Learned estimates of DFT results for known or invented materials.

ML-r²SCAN predicts that Sc2Ca6Rh (Fm-3m) has a bulk modulus B of 25 GPa.
ML-r²SCAN+D4 gives trigonal Ge1 Te1 Y1 (P-3m1, no. 164) a bulk modulus B of 30 GPa.
ML-r²SCAN predicts that Mg6Pd5As (Immm) has a bulk modulus B of 92 GPa.
ML-r²SCAN gives monoclinic Au1 Ca7 F8 Sn7 Sr1 (Pm, no. 6) a bulk modulus B of 51 GPa.
ML-r²SCAN predicts that Y21Co4NiP9Pt4 (P63/mmc) has a bulk modulus B of 87 GPa.
ML-r²SCAN+rVV10 gives trigonal Nb2 S7 Sb2 (P-3m1, no. 164) a bulk modulus B of 39 GPa.
ML-r²SCAN gives tetragonal B10 La3 Mn1 P5 Y2 (P4mm, no. 99) a bulk modulus B of 121 GPa.
ML-r²SCAN+U gives Ca3BAlZr2SiO12 (I-42d) a bulk modulus B of 149 GPa.
ML-GGA-PBEsol predicts that Sc3Au3N (C2/m) has a bulk modulus B of 126 GPa.
ML-r²SCAN predicts that tetragonal Hf3 Pt12 Zr1 (P4/mmm, no. 123) has a bulk modulus B of 246 GPa.
ML-r²SCAN gives tetragonal Bi1 Ge1 O6 Ta1 (P42nm, no. 102) a bulk modulus B of 191 GPa.
ML-r²SCAN+U predicts that rhombohedral Fe1 Ni3 O6 (R-3, no. 148) has a bulk modulus B of 194 GPa.
ML-r²SCAN gives Ca3Sn4Bi (I4/mcm) a bulk modulus B of 42 GPa.
ML-r²SCAN gives tetragonal Ga3 Ge3 Mn2 Ta3 Zn1 (P4/mmm, no. 123) a bulk modulus B of 140 GPa.
ML-r²SCAN predicts that monoclinic C3 Rh1 Sn3 Sr3 (Cm, no. 8) has a bulk modulus B of 46 GPa.
ML-r²SCAN predicts that monoclinic Bi1 Cu4 Ge4 Mg1 Pm1 (C2, no. 5) has a bulk modulus B of 89 GPa.